ML estimates for known or invented materials (not simulated directly):

TiN(001) on Sc2Si2O7(110) (thortveitite structure) by ML-r2SCAN+rVV10 with HSE06 band edges -> electron injection barrier 1.25 eV
Rb2PtCl6 (space group Fm-3m, No. 225) by ML-hybrid DFT (HSE06) -> predicted band gap 3.02 eV
monoclinic Lu$_2$Sn$_2$O$_7$ (space group C2/m) by ML-DFT (r2SCAN) -> shear modulus μ 36.1 GPa
tetragonal V$_2$CdGeSe$_4$ (space group I-42m), vanadium antisite on the Cd site by ML-DD-RSH-CAM (remark: further charges may be stable) -> acceptor ionization energy (−/0) 1.31 eV
Ga(010) deposited on CaZrO$_3$(001) by ML-r2SCAN+rVV10 with HSE06 band edges -> electron injection barrier 1.61 eV
Hf–Zn–Mg–In–O glass (15.4 at.% Hf, 11 at.% Zn, 7.7 at.% Mg, 6.5 at.% In and 59.3 at.% O) by ML-DFT (r2SCAN) (remark: a learned potential made the glass) -> static dielectric constant 16.1
Bi2CuTiO6 (space group Pbcn), at 300 K by ML-DFT (r2SCAN) -> lattice thermal conductivity κ$_l$ in the absence of isotopic disorder 2.16 W/(m K)
MoS$_2$ monolayer channel with an amorphous Hf$_{0.9}$B$_{0.1}$O$_{1.95}$ dielectric by ML-r2SCAN with hybrid band edges (remark: a learned potential made the glass; this method failed a lab check) -> band offset CBM(insulator) − CBM(semiconductor) 2.35 eV